Estimates, from a fitted model

BrLiO3 possesses an ML-estimated elastic constant c44 of 17 GPa.
The ML-estimated elastic constant C44 of B0.98Si0.02 takes the value 219 GPa.
OK so Ca2GaSbO6 has an ML-estimated elastic constant C44 of 110 GPa.
TlY2ZnF9 -> ML-estimated elastic constant C44: 37 GPa
ErMn possesses an ML-estimated elastic constant C44 of 55 GPa.